{"formula": "amorphous Ta₂₂.₁La₇.₃Ca₂.₂O₆₈.₄", "xc": "ML-r2SCAN+rVV10", "remark": "a learned potential made the glass", "mass density (ρ) [g cm⁻³]": 7.26}
{"formula": "non-crystalline hafnium silicon aluminum oxynitride (Si/(Hf+Si+Al) = 0.19, Al/(Hf+Si+Al) = 0.06, N/(N+O) = 0.17)", "xc": "ML-r2SCAN+rVV10", "remark": "a learned potential made the glass", "E [GPa]": 143}
{"formula": "CsInZnTe3", "sg": "Cmcm", "xc": "ML-DD-r2SCANH with spin-orbit coupling", "estimated band-gap energy [eV]": 1.19}
{"formula": "LiMn₃Pb₂Te₆", "sg": "R-3m", "xc": "ML-r2SCAN", "compression modulus [GPa]": 44.1}
{"formula": "Ce3HfO7", "sg": "Cmcm", "xc": "ML-r2SCAN+U", "remark": "without LO-TO splitting", "highest phonon wavenumber at q = 0 (without LO–TO splitting) [cm-1]": 657}
{"formula": "Eu₂MoO₆", "sg": "I4₁/acd", "case": "O interstitial, in the growth limit that most favours this defect", "xc": "ML-r2SCAN with HSE06 band edges", "remark": "further charges may be stable", "ΔHf (EF = E_VBM + Eg/2) [eV]": 2.29}
{"formula": "CaSbAs", "sg": "P2₁/m", "xc": "ML-r2SCAN, from the Fermi surface", "mean intraband plasma frequency [eV]": 3.16}
{"formula": "Sc₂CuSi", "sg": "Amm2", "xc": "ML-r2SCAN", "intrinsic resistivity at 300 K [μΩ cm]": 53}
{"formula": "In₈AsP₇", "sg": "F-43m", "xc": "ML-r2SCAN", "lattice contribution to the thermal conductivity at room temperature (directional average, single isotope per element, r2SCAN + BTE) [W/m-K]": 44}
{"formula": "non-crystalline Ge₀.₄₁As₀.₁₈Te₀.₄₁", "xc": "ML-r2SCAN+rVV10", "remark": "a learned potential made the glass", "E [GPa]": 29.9}
{"formula": "I4/mmm ZrAl3(001) on R-3m B6O(0001)", "xc": "ML-r2SCAN+rVV10", "remark": "this method failed a lab check", "interfacial work of separation [J/m2]": 3.55}
{"formula": "LaCo2Ge", "sg": "P63/mmc", "xc": "ML-r2SCAN", "intrinsic resistivity at 300 K [μΩ cm]": 33.6}
{"formula": "technetium", "sg": "P6₃/mmc", "case": "dilute limit of Zr doping", "xc": "ML-r2SCAN", "solution energy referenced to the solute's elemental chemical potential [eV]": 0.09}
{"formula": "ScGe on diamond(111)", "xc": "ML-r2SCAN with HSE06 band edges", "remark": "this method failed a lab check", "n-type SBH [eV]": 4.04}
{"formula": "aluminum containing dissolved chlorine at 800 kelvin", "xc": "ML-r2SCAN", "intergranular segregation free energy [eV]": -1.39}
{"formula": "amorphous Mg46Al30Sr24 oxide", "xc": "ML-r2SCAN+rVV10", "remark": "a learned potential made the glass", "formation energy E_f [eV per atom]": -3.07}